Estimated by a model fitted to DFT

According to ML-r2SCAN+rVV10, a rhombohedral Ba$_2$PCl(01$\bar{1}$2)/cubic BaO(100) junction has an interface separation energy of 0.45 J/m².
At the ML-r2SCAN+rVV10 level, a D019 Ti$_3$Al(0001)/tetragonal Ba$_2$ZnN$_2$(001) junction (remark: this method failed a lab check: work of separation) shows an interface separation energy of 1.4 J/m².
At the ML-r2SCAN+rVV10 level, the Li(110)–Sr$_2$TiO$_4$(001) interface (remark: this method failed a lab check: a work of adhesion's change between two substrates) shows a work of interfacial separation per unit area of 1.04 J/m².
At the ML-r2SCAN+rVV10 level, a tetragonal Nb$_3$Si$_2$(100)/monoclinic Y$_2$GeO$_5$(10$\bar{1}$) junction (remark: this method failed a lab check: work of separation) shows an interface separation energy of 1.96 J/m².
At the ML-r2SCAN+rVV10 level, a tetragonal Rb$_2$HgO$_2$(110)/monoclinic HfSe$_3$(001) junction shows an interface separation energy of 0.26 J/m².
According to ML-r2SCAN+rVV10, the Ir(001)–Sr-terminated SrHfO$_3$(101) interface (remark: this method failed a lab check: a work of adhesion's change between two substrates) has a work of interfacial separation per unit area of 1.36 J/m².
At the ML-r2SCAN+rVV10 level, a body-centered tetragonal Pa(110)/orthorhombic K$_2$SO$_4$(100) junction (remark: this method failed a lab check: work of separation) shows an interface separation energy of 0.91 J/m².
According to ML-r2SCAN+rVV10, a MAX-phase Zr$_2$InN(0001)/cubic AcH$_2$(111) junction has an interface separation energy of 1.91 J/m².
At the ML-r2SCAN+rVV10 level, a tetragonal Mn$_2$Au(110)/tetragonal LaOF(101) junction (remark: this method failed a lab check: work of separation) shows an interface separation energy of 0.95 J/m².
At the ML-r2SCAN+rVV10 level, a CaF2-type NiSi$_2$(110)/cubic ScPt(110) junction shows an interface separation energy of 2.55 J/m².
At the ML-r2SCAN+rVV10 level, a Mn5Si3-type Ti$_5$Si$_3$(10$\bar{1}$0)/CsCl-type TiTc(110) junction shows an interface separation energy of 5.17 J/m².
According to ML-r2SCAN+rVV10, a hexagonal Ti(10$\bar{1}$0)/cubic LaSn$_3$(110) junction has an interface separation energy of 3.25 J/m².
According to ML-r2SCAN+rVV10, Pm-3m ScPd3(111) on Fd-3m MgCu2(111) has an interface separation energy of 3.44 J/m².
According to ML-r2SCAN+rVV10, a cubic Ni$_3$Ge(110)/rhombohedral PdCoO$_2$(01$\bar{1}$5) junction has an interface separation energy of 3.08 J/m².
According to ML-r2SCAN+rVV10, Fm-3m Rh(111) on Pbam Ru5Si3(110) has an interface separation energy of 4.49 J/m².
At the ML-r2SCAN+rVV10 level, a tetragonal Y$_2$Ge$_2$O$_7$(001)/cubic spinel ZnAl$_2$S$_4$(100) junction shows an interface separation energy of 1.39 J/m².
At the ML-r2SCAN+rVV10 level, a B3 BeTe(110)/triclinic Te$_3$SeO$_8$(001) junction shows an interface separation energy of 0.35 J/m².
According to ML-r2SCAN+rVV10, a hexagonal NbN(10$\bar{1}$1)/cubic Ba$_2$MgWO$_6$(111) junction (remark: this method failed a lab check: work of separation) has an interface separation energy of 1.97 J/m².
At the ML-r2SCAN+rVV10 level, the Tl(0001)–quartz-type GeO$_2$(0001) interface (remark: this method failed a lab check: a work of adhesion's change between two substrates) shows a work of interfacial separation per unit area of 0.47 J/m².
At the ML-r2SCAN+rVV10 level, a hexagonal Si$_3$N$_4$(10$\bar{1}$0)/rhombohedral NaHoS$_2$(10$\bar{1}$4) junction shows an interface separation energy of 1.39 J/m².
According to ML-r2SCAN+rVV10, a tetragonal ZnP$_2$(001)/tetragonal PtS(101) junction has an interface separation energy of 1.31 J/m².
At the ML-r2SCAN+rVV10 level, a tetragonal Cr$_5$B$_3$(001)/tetragonal MnIr(112) junction shows an interface separation energy of 5.35 J/m².
According to ML-r2SCAN+rVV10, F-43m YPtSb(110) on Pnma CaZrO3(100) has an interface separation energy of 1.09 J/m².
At the ML-r2SCAN+rVV10 level, Pnma MoGe2(101) on R3m GeTe(11-20) (remark: this method failed a lab check: work of separation) shows an interface separation energy of 1.49 J/m².